Properties predicted by machine learning for real and hypothetical materials

Formula & Functional & Remark & n-type Schottky barrier [eV] \\
\hline
NbRh₃(110)/BeTe(110) Schottky contact & ML-r²SCAN+rVV10 with HSE06 band edges & this method failed a lab check & 1.56 \\